## Sr₅O(PO₄)₃ (space group P6₃/m, #176)
ML-r²SCAN results
hole eff. mass: 12.3 mₑ